Estimates, from a fitted model

Columns: ML-estimated formation enthalpy [eV/atom]; ML-estimated Debye temperature [kelvin]; ML-estimated thermal conductivity [W/(m K)]; ML-estimated Young's modulus [gigapascals]; ML-estimated shear modulus μ [GPa]
Sr(OH)Cl -2.38 274 2.77 42.8 16.7
LaPSe4 -1.09 198 1.22 41.0 16.0
F3W -2.32 239 3.45 49.2 21.5
K4Cd2PtF10 -2.50 258 1.11 45.1 17.5
Al2V2Ag6O11 -1.71 308 1.10 79 29.7
Hf0.98Nb0.02C0.91 -1.09 560 34.7 444 191
LuFO (space group P4/nmm, no. 129) -4.15 375 5.1 187 71
BiClO3 -0.48 204 1.03 41.6 16.4
Sm2Br4Se -2.20 175 0.64 43.6 17.1
Si0.85Ge0.15O2 -2.97 534 3.86 89 40.2
Rb12CaSeO10 -1.60 205 0.74 30.1 11.2
Y3Be2O3F7 -4.08 509 4.52 157 61
CaCe2MnS5 -2.10 284 1.26 82 32.8
Nb0.17Ge0.83S2 -0.54 233 2.43 33.6 13.4
BeLi2Cl4 -1.96 290 1.64 27.6 11.0
In2Y -0.56 230 16.1 83 31.8